## I-42d CuInTe2(110) on I4/mcm W5Si3(100)
ML-r²SCAN+rVV10 results
remark: this method failed a lab check
work of separation: 1.66 J/m²

## FrSH in No. 87, temperature: 300
ML-r²SCAN+rVV10 results
mean lattice thermal conductivity with one isotope of each element at 300 K by the Boltzmann equation in r2SCAN: 0.92 W/(m K)

## Li₂O(111) with a NdHg(100) overlayer
ML-r²SCAN+rVV10 with HSE06 band edges results
remark: this method failed a lab check; 4f levels left out
electron barrier: 2.42 eV

## Dy₂W₃O₁₂ in No. 59
ML-r2SCAN meta-GGA results
hole mass: 7.9 m_e

## Pb₂Fe₂O₇ in No. 227, neutral oxygen-site vacancy, oxygen chemical potential at its upper limit
ML-r2SCAN meta-GGA results
formation energy: 0.98 eV

## Sn₃BN₅ in No. 11, lanthanum replacing tin
ML-HSE06 hybrid DFT results
remark: further charges may be stable
transition level above valence band (+1/0): 0.27 eV

## Sc₂ZnGa in No. 11
ML-r2SCAN meta-GGA results
bulk modulus: 81 GPa

## Be₈Ga₃MoIr₃ in No. 83
ML-r2SCAN meta-GGA results
bulk modulus: 185 GPa

## Mg₆HfS₈(111) surface in No. 225, from the bulk band edges
ML-r2SCAN meta-GGA results
ionization potential: 5.59 eV

## SrLu₂O₄ in No. 62
ML-r2SCAN meta-GGA results
remark: without LO-TO splitting
highest zone-center phonon frequency: 624 cm⁻¹

## Zr₂Ge in No. 140, germanium diffusion via vacancies, path: the easiest
ML-r²SCAN on a learned potential's paths results
migration barrier: 1.57 eV

## XeF₂(101)/GaAs(110)
ML-r²SCAN+rVV10 results
remark: this method failed a lab check
work of separation: 1.71 J/m²

## Co₆Ge₂B(010) surface in No. 38
ML-r2SCAN meta-GGA results
surface energy: 1.60 J/m²

## Wadsley–Roth Nb₉VO₂₅(110) surface, from the bulk band edges
ML-r2SCAN meta-GGA results
ionization potential: 7.87 eV

## La₃BiTe₂SeO₃ in No. 129
ML-r2SCAN meta-GGA results
hole mass: 0.33 m_e

## amorphous Si67Nb22Sc11 oxide
ML-r²SCAN with HSE06's shift results
remark: a learned potential made the glass; this method failed a lab check
estimated Tauc gap: 4.83 eV

## Ni₂Pd₁₁Sn₃ in No. 123
ML-r2SCAN meta-GGA results
shear modulus: 56 GPa

## non-crystalline SnO₂–SiO₂–In₂O₃ (67.4 mol% SnO₂, 25.7 mol% SiO₂, 7 mol% In₂O₃)
ML-r²SCAN+rVV10 results
remark: a learned potential made the glass
density: 5.58 g/cm³

## non-crystalline B₂O₃-La₂O₃ (molar ratio 59:41)
ML-r2SCAN meta-GGA results
remark: a learned potential made the glass
static dielectric constant: 13.0

## ZnCd₂AgBiTeSe₄ in No. 2
ML-HSE06 hybrid DFT results
estimated band gap: 1.31 eV

## non-crystalline TeO₂–Sc₂O₃ (90.7 mol% TeO₂, 9.3 mol% Sc₂O₃)
an ML model of a learned potential results
density: 4.55 g/cm³

## AlZr/Al₂O₃ interface, interfacial oxygen 2 nm⁻²
ML-r2SCAN meta-GGA results
remark: a learned potential made the glass; this method failed a lab check
effective work function: 3.74 eV

## non-crystalline SiO₂–Al₂O₃–ZrO₂ (69.1 mol% SiO₂, 21.2 mol% Al₂O₃, 9.7 mol% ZrO₂)
ML-r2SCAN meta-GGA results
remark: a learned potential made the glass
static dielectric constant: 5.75

## Sb₂PdO₄ in No. 130, neutral oxygen-site vacancy, oxygen chemical potential at its upper limit
ML-r2SCAN meta-GGA results
formation energy: 3.18 eV

## Li₄InSbO₆ in No. 5
ML-r²SCAN+rVV10 results
bulk modulus: 102 GPa

## LaCu2 on AlGaAs2(001)
ML-r²SCAN with HSE06 band edges results
remark: this method failed a lab check
electron barrier: 0.54 eV

## Y₁₅Ga₃Pt₅Se₁₀ in No. 1
ML-r2SCAN meta-GGA results
resistivity at 300 K: 128 μΩ cm

## non-crystalline Ga₂₅Ge₂₉Te₄₆ (at.%)
ML-r²SCAN+D3 results
remark: a learned potential made the glass
formation energy: -0.12 eV/atom

## InAg₂Mg(331) surface in No. 225
ML-r2SCAN meta-GGA results
work function: 4.16 eV

## non-crystalline Si₀.₄₈La₀.₂₉Y₀.₂₃O₁.₀₆N₀.₄₅
ML-r2SCAN meta-GGA results
remark: a learned potential made the glass
formation energy: -2.79 eV/atom

## non-crystalline Ta₀.₄₄Si₀.₃Y₀.₂₆O₁.₀₇N₀.₆₈
ML-r2SCAN meta-GGA results
remark: a learned potential made the glass
estimated gap with tail states: 2.73 eV

## Pb₃TiO₅ in No. 129
ML-r²SCAN+rVV10 results
estimated band gap: 2.08 eV